According to ML-DFT (r2SCAN), the MgBe2As2(0001) surface in P-3m1 has a valence band maximum below the vacuum level of 4.6 eV.
According to ML-DFT (r2SCAN), the (100) surface of CaTeAsSe2 in Pa-3 has a valence band maximum below the vacuum level of 5.5 eV.